Surrogate-model predictions

| formula | symmetry | case | functional | result |
|---|---|---|---|---|
| ZnSe | F-43m | gold migration by the interstitial mechanism, zinc-blende, charge +1 | ML-estimated HSE06 | kinetic barrier to long-range diffusion 0.46 eV |
| Cu2O | Pn-3m | diffusing Si interstitials in charge state 0, cuprite | surrogate HSE06 | rate-limiting migration barrier 0.71 eV |
| HfO2 | Pca21 | N migration by the interstitial mechanism, polar orthorhombic, charge +3 | surrogate r2SCAN | rate-limiting migration barrier 0.93 eV |
| 4H-SiC | - | Mg_C-V_C pair with charge -4 | ML-HSE06 | kinetic barrier to long-range diffusion 4.22 eV |
| GeO2 | - | +1 state of Al atom at an interstitial site, rutile | surrogate r2SCAN | diffusion barrier 1.15 eV |
| In2O3 | Ia-3 | mobile interstitial Mn with charge +4, bixbyite | ML-r2SCAN | hopping barrier for long-range diffusion 1.44 eV |
| ZrO2 | P42/nmc | vacancy-mediated Cl_O (V_O partner) carrying total charge +1, tetragonal | ML-r2SCAN | migration barrier 2.54 eV |
| TiSi2 | Fddd | Pd_Si–V_Si complex, C54 | ML-r2SCAN | migration barrier 1.29 eV |
| wurtzite GaN | - | Re substituting Ga and migrating via a Ga vacancy [-3] | ML-estimated HSE06 | migration barrier 2.57 eV |
| ZrSiO4 | I41/amd | interstitial Ag [+2], zircon-type | ML-predicted HSE06 | activation energy for migration 0.27 eV |
| AlN | P63mc | interstitial B diffusion, wurtzite, charge +1 | surrogate r2SCAN | migration barrier 1.24 eV |
| La2O3 | - | Ga(O) diffusing via V(O) carrying total charge +1, hexagonal | estimated r2SCAN | long-range migration barrier 2.43 eV |